Estimated by a model fitted to DFT

θ-Al2O3, diffusion of interstitial Cr, 1+ charge state by ML-r²SCAN → migration barrier 0.42 eV
orthorhombic YF3, diffusion of interstitial Ga, 1+ charge state by surrogate r²SCAN → migration barrier 0.99 eV
fcc Rh, migration of the Pd_Rh–V_Rh pair by estimated r²SCAN → migration barrier 1.83 eV
rutile TiO2, migration of the Fe_Ti–V_Ti pair, neutral charge state by ML-predicted HSE06 → migration barrier 1.86 eV
zinc-blende AlAs, diffusion of interstitial Ge, 2- charge state by ML-predicted r²SCAN → migration barrier 1.03 eV
Ge (Fd-3m), P migration by the vacancy mechanism, diamond-cubic, on Ge's site, paired with a vacancy of Ge, charge 0 by ML-estimated HSE06 → migration barrier 1.25 eV
ZnTe (F-43m), Cr migration by the interstitial mechanism, zinc-blende, charge +1 by estimated r²SCAN → migration barrier 0.51 eV
zinc-blende GaP, diffusion of interstitial Sn, 2+ charge state by ML-HSE06 → migration barrier 1.4 eV
Si2N2O (Cmc21), S migration by the vacancy mechanism, orthorhombic, on N's site, paired with a vacancy of N, charge +4 by surrogate HSE06 → migration barrier 3.52 eV
hexagonal BN, diffusion of interstitial Cd, neutral charge state by estimated r²SCAN → migration barrier 0.07 eV
diamond-cubic C, migration of the Pt_C–V_C pair, 2+ charge state by ML-estimated HSE06 → migration barrier 8.81 eV
tetragonal SnO, migration of the S_O–V_O pair, 2+ charge state by ML-r²SCAN → migration barrier 1.53 eV
fcc Pt, migration of the P_Pt–V_Pt pair by ML-estimated r²SCAN → migration barrier 0.65 eV
α-quartz GeO2, diffusion of interstitial W, 3+ charge state by ML-predicted r²SCAN → migration barrier 1.46 eV
zircon-type ZrSiO4, diffusion of interstitial N, 1- charge state by surrogate r²SCAN → migration barrier 1.26 eV
bulk 2H-MoS2, diffusion of interstitial vanadium, 2+ charge state by ML-r²SCAN → migration barrier 1.41 eV
3C-SiC, diffusion of interstitial Ru, neutral charge state by ML-estimated r²SCAN → migration barrier 2.27 eV
zinc-blende CdTe, diffusion of interstitial Mo, 1+ charge state by ML-r²SCAN → migration barrier 0.85 eV
bcc Nb, migration of the Li_Nb–V_Nb pair by estimated r²SCAN → migration barrier 0.9 eV